Machine-learning estimates (not simulated directly)

Calculations on GaCl₂F in Immm with ML-r2SCAN+rVV10 yield a Young's modulus of 57 GPa.
With ML-r2SCAN+rVV10, we obtain for AlPtO₄ in R3̄m a density of 7.88 g/cm³.
With ML-r²SCAN, we obtain for strontium gallate in P6₃ a distance to the next conduction band of 1.60 eV.
Calculations on a substitutional Br impurity at the O site in BaMgO₂ in Cmcm with ML-r2SCAN with HSE06 band edges (remark: further charges may be stable) yield a transition level below conduction band (+1/0) of 0.03 eV.